Learned estimates of DFT results for real and hypothetical materials

[ML-HSE06] V2Te5(110) surface in No. 43, from the bulk band edges: VBM depth below vacuum = 5.32 eV
[ML-r²SCAN+U] CaSeO4 in Pnma, (100) surface, from the bulk band edges: VBM depth below vacuum = 6.98 eV
[ML-HSE06] NaTbP2S6(010) surface in No. 2, from the bulk band edges (remark: 4f levels left out): VBM depth below vacuum = 6.67 eV
[ML-r2SCAN] GaInO3 in Pna21, (010) surface, from the bulk band edges: VBM depth below vacuum = 7.76 eV
[ML-r²SCAN+rVV10] Ca4CdSe5(10-14) surface in No. 166, from the bulk band edges: VBM depth below vacuum = 4.99 eV
[ML-HSE06] C11H9NO2(010) surface in No. 2, from the bulk band edges: VBM depth below vacuum = 5.69 eV
[ML-r2SCAN] Rb3Li3SO2(10-1) surface in No. 2, from the bulk band edges: VBM depth below vacuum = 2.31 eV
[ML-r2SCAN] ErSiAs3(010) surface in No. 33, from the bulk band edges (remark: 4f levels left out): VBM depth below vacuum = 5.29 eV
[ML-HSE06] KLi18In4N13(0001) surface in No. 174, from the bulk band edges: VBM depth below vacuum = 2.58 eV
[ML-HSE06] Ca2As2O7 in Imma, (001) surface, from the bulk band edges: VBM depth below vacuum = 7.95 eV
[ML-r2SCAN] perovskite lanthanum lutetium oxide(100) surface, from the bulk band edges: VBM depth below vacuum = 5.69 eV
[ML-r²SCAN+rVV10] Si3B2Sb5Se5S6(1-10) surface in No. 2, from the bulk band edges: VBM depth below vacuum = 5.28 eV
[ML-HSE06] BeHg4Te5(100) surface in No. 119, from the bulk band edges: VBM depth below vacuum = 5.17 eV
[ML-HSE06] C15H12O2S(01-1) surface in No. 2, from the bulk band edges: VBM depth below vacuum = 5.67 eV
[ML-HSE06] BaNiPuO6(111) surface in No. 15, from the bulk band edges: VBM depth below vacuum = 6.89 eV
[ML-r2SCAN] Li2SiS3 in C2/c, (111) surface, from the bulk band edges: VBM depth below vacuum = 5.79 eV